Estimated by a model fitted to DFT

We ran estimated HSE06 on interstitial Fe and Na occupying one Hf site on neighbouring sites in monoclinic HfO2 [P21/c] and found that its binding energy of the complex formed via Na_Hf(-3) + Fe_i(0) → Na_Hf–Fe_i(-3) is 0.58 eV.